monoclinic Cu2LaPu2O7 (C2/m, monoclinic); ML-DD-r2SCANH with spin-orbit coupling; predicted band gap 1.42 eV
tetragonal Tl2Pb4Mg3Si4Na16 (I-42d, tetragonal); ML-HSE06; predicted band gap 0.44 eV
orthorhombic C14H12Br2S3 (P2_12_12, orthorhombic); ML-GW (G0W0@r2SCAN); predicted band gap 4.61 eV
rhombohedral Sc2OS2 (R-3m, rhombohedral); ML-DD-RSH-CAM with spin-orbit coupling; predicted band gap 3.21 eV
CsCaScF6 (Imma); ML-HSE06; predicted band gap 8.60 eV
VSe2Br (Cc); ML-DD-r2SCANH; predicted band gap 1.13 eV
monoclinic NaAs (P2_1/c, monoclinic); ML-HSE06; predicted band gap 1.21 eV
Li8SrPb3Ge4S16 (I-4m2); ML-HSE06; predicted band gap 3.03 eV
orthorhombic LuOsO3 (Imma, orthorhombic); ML-G0W0 with spin-orbit coupling; predicted band gap 1.08 eV
K3BrCl2 (Immm); ML-GW (G0W0@r2SCAN); predicted band gap 7.81 eV
monoclinic FrBr4F (C2/m, monoclinic); ML-HSE06; predicted band gap 2.77 eV
tetragonal Na3Fe5PoBiO14 (I-4m2, tetragonal); ML-HSE06; predicted band gap 0.12 eV
orthorhombic SrMg5MoO8 (Immm, orthorhombic); ML-HSE06; predicted band gap 1.55 eV
monoclinic Ra2TeO5 (C2, monoclinic); ML-HSE06; predicted band gap 3.80 eV
Sn(SeO4)2 (P21/c); ML-HSE06; predicted band gap 4.18 eV
NaBi2Cl7 (P-1); ML-HSE06; predicted band gap 4.39 eV
CaScAsF2 (P3m1); ML-HSE06; predicted band gap 1.94 eV
Sr2NiWO6 (I4/m); ML-HSE06; predicted band gap 4.44 eV
orthorhombic C15H12S4 (P2_12_12, orthorhombic); ML-HSE06; predicted band gap 3.08 eV
rhombohedral ZnAsSe3 (R-3, rhombohedral); ML-HSE06; predicted band gap 1.65 eV
RbPbAuCl4 (Immm); ML-GW (G0W0@r2SCAN); predicted band gap 4.05 eV
Ca3SnSe4 (P2/c); ML-HSE06; predicted band gap 2.46 eV
triclinic Hf3Zr5O15 (P1, triclinic); ML-HSE06; predicted band gap 1.86 eV
Ba4SrMn2O9 (P321); ML-HSE06; predicted band gap 4.12 eV
rhombohedral NiH2I (R-3, rhombohedral); ML-HSE06; predicted band gap 1.19 eV
monoclinic Co3Cu5Te2Pd2Se12 (Pc, monoclinic); ML-HSE06; predicted band gap 0.00 eV
triclinic Zn15PdSn8O32 (P-1, triclinic); ML-HSE06; predicted band gap 1.83 eV
orthorhombic KTaNb12O33 (Pmmm, orthorhombic); ML-HSE06; predicted band gap 2.97 eV
orthorhombic MgNbFe2P2 (Pmmn, orthorhombic); ML-HSE06; predicted band gap 0.00 eV
tetragonal Sr2PdO4 (I4/mmm, tetragonal); ML-HSE06; predicted band gap 0.00 eV
tetragonal CdLaS2F (P4/nmm, tetragonal); ML-HSE06; predicted band gap 1.95 eV
trigonal Na3LaN2 (P-3m1, trigonal); ML-HSE06; predicted band gap 1.60 eV